# Neural-network predictions for real and hypothetical materials (not first-principles results)

ML-r2SCAN run on trigonal LaScPd₂Ge₂ (#164) finished: G-modulus = 50 GPa
ML-r²SCAN with HSE06 band edges run on Ca₃Au/4H-SiC(0001) stack (remark: this method failed a lab check) finished: Schottky barrier height for electrons = 1.17 eV
ML-r²SCANh run on tetragonal Sm₄Si₂O₇Te₃ (#141) (remark: without LO-TO splitting) finished: highest Γ-point phonon frequency = 991 cm^-1
ML-r²SCAN+rVV10 run on monoclinic Pd₅B₂(201) with a δ-Ni₂Si(101) overlayer (remark: this method failed a lab check) finished: work of separation = 3.57 J/m^2
ML-r²SCAN+D4 run on ZnMo6S14Cl10 (R3m) finished: formation energy from the elements = -0.92 eV per atom
ML-r2SCAN run on orthorhombic Bi₂CuO₄ (#64), paired Cu-on-Bi and Bi-on-Cu antisites, charge: 0 finished: antisite pair formation energy (nearby sites) = 1.92 eV
ML-r²SCAN+rVV10 run on Ta(110)/Al-ended V₂AlC(0001) interface (remark: this method failed a lab check) finished: work of separation = 4.32 J/m^2
ML-r2SCAN run on BaIr2Ga (R-3m) finished: formation energy from the elements = -0.43 eV per atom
ML-r²SCAN+rVV10 run on cubic ZrO₂(111) with an orthorhombic PtSi(100) overlayer, lattice match 2 (remark: this method failed a lab check) finished: work of separation = 1.38 J/m^2
ML-r2SCAN run on a-Ta–Si–Bi–O (19.8 at.% Ta, 8.5 at.% Si, 2.1 at.% Bi and 69.6 at.% O) (remark: a learned potential made the glass) finished: DC dielectric constant = 13.1
ML-HSE06 run on monoclinic Cs₃CaMn₂Br₉ (#11) finished: predicted Eg = 4.98 eV
ML-r²SCAN with HSE06's shift run on a-Ge–Si–B–O (16.3 at.% Ge, 13.6 at.% Si, 4.1 at.% B and 66 at.% O) (remark: a learned potential made the glass; this method failed a lab check) finished: predicted optical band gap Eg from the Tauc plot = 5.65 eV
ML-HSE06 with spin–orbit coupling run on InP₁₋ₓSbₓ (x = 0.625)/InₓGa₁₋ₓSb (x = 0.3125) heterojunction grown on In₀.₀₆₂₅Ga₀.₉₃₇₅Sb(001) (remark: this method failed a lab check) finished: VBO (InP₀.₃₇₅Sb₀.₆₂₅ − In₀.₃₁₂₅Ga₀.₆₈₇₅Sb) = -0.20 eV
ML-r2SCAN run on CsNbO2F2 (Ama2) finished: G-modulus = 24.2 GPa
ML-LDA run on orthorhombic Y₂CuZn₅(011) slab (#63) finished: surface energy per unit area = 1.41 J/m^2
ML-r²SCAN+U run on CoAsO2 (R-3m) finished: Drude plasma frequency = 5.24 eV